Estimates, from a fitted model

# ML-estimated band gap [electron volts]; ML-estimated formation enthalpy [eV/atom]; ML-estimated bulk modulus [gigapascals]
Cs2CoH2C4N4O 3.24, -0.34, 18.8
ScH6I3N2 2.55, -0.73, 13.1
GdIn2.7Ga0.3S6 1.66, -1.16, 66
AgGaHg1.6Mg0.4Te4 0.73, -0.32, 40.1
Na2ReMoO6 1.43, -1.96, 107
NaAsPdO4 2.05, -1.44, 40.2
GaH3C3O6 5.04, -1.16, 18.0
LiAsO2 4.37, -1.82, 33.7